Predictions of a model fitted to DFT:

ML-r²SCAN+rVV10 run on 39.9Ga2O3·60.1SnO2 glass (remark: a learned potential made the glass) finished: mass density = 6.0 g cm⁻³
ML-r2SCAN run on Ba51Lu49 glass (remark: a learned potential made the glass) finished: mass density = 5.4 g cm⁻³
ML-r2SCAN run on Zr72Y14Co10Mo4 glass (remark: a learned potential made the glass) finished: mass density = 6.4 g cm⁻³
ML-r²SCAN+rVV10 run on amorphous Si61Y39 oxynitride with 20% N (remark: a learned potential made the glass) finished: mass density = 3.7 g cm⁻³
ML-r²SCAN+rVV10 run on 75.6SiO2·16.3Al2O3·8.1TiO2 glass (remark: a learned potential made the glass) finished: mass density = 2.5 g cm⁻³
ML-r²SCAN+rVV10 run on Ga45Ge33S22 glass (remark: a learned potential made the glass) finished: mass density = 4.7 g cm⁻³
ML-r²SCAN+rVV10 run on Ge21Te37Se42 glass (remark: a learned potential made the glass) finished: mass density = 4.8 g cm⁻³
ML-r²SCAN+rVV10 run on 59.4HfO2·21.9SiO2·14.6ZrO2·4.2Ta2O5 glass (remark: a learned potential made the glass) finished: mass density = 7.2 g cm⁻³